Approximate values from a learned model for materials that may not exist (not calculations).

Calculations on a pair of Ba_K and K_Ba antisite defects in K2Ba (space group #194) (charge: 0) with ML-r2SCAN yield a formation energy of a pair of neighbouring anti-site defects of 0.0 eV. Calculations on amorphous SiO2/HfO2 with a mixed-oxide dipole layer (75% Lu, 25% Po) with ML-r2SCAN (remark: a learned potential made the glass; this method failed a lab check; the HfO2 is largely crystalline) yield a ΔVth of -0.61 V. Calculations on the β-(Al0.625Ga0.375)2O3/β-(Al0.75Ga0.25)2O3 heterojunction on β-Al1.5In0.25Ga0.25O3(010) with an ML model of a dielectric-dependent hybrid+SOC (remark: this method failed a lab check) yield a conduction band offset ΔEc (positive if lower in β-Al1.25Ga0.75O3) of 0.2 eV. With ML-r2SCAN, we obtain for RaCa3Ta4O14 (space group #227) an E_form of -3.3 eV/atom. With ML-r2SCAN+U and HSE06, we obtain for ordered Ba1.5Sr1.5CoN3 (space group #1) a high-frequency relative permittivity of 6.8. With ML-r2SCAN, we obtain for the (110) K4Na2Li3Mg2Zn4F21 surface (space group #113) (from the bulk band edges) an IP of 7.3 eV. Calculations on rhombohedral InSe(0001) on top of orthorhombic GeAsSe(001) with ML-r2SCAN+rVV10 (remark: this method failed a lab check) yield an ideal work of separation (W_sep) of 0.2 J/m2. With ML-r2SCAN+U, we obtain for Ca2FeGaO6 (space group #14) a modulus of rigidity of 93 GPa.